Within ML-r²SCAN with HSE06 band edges, Nb5Si3 on Ge(110) (remark: this method failed a lab check) is found to have an electron barrier of 0.51 eV.
Within ML-DFT (r2SCAN), W3Pd3Mg6S (space group P63/mmc, No. 194) is found to have a bulk modulus of 107 GPa.
glassy Si16.9Al15.4Hf3.6O64.1 was studied in ML-r²SCAN+rVV10 (remark: a learned potential made the glass), where its Young's modulus equals 95 GPa.
Within ML-r²SCAN+rVV10, Cmcm Y3Ge4(001) on F-43m AlP(110) (remark: this method failed a lab check) is found to have a work of separation of 1.40 J/m².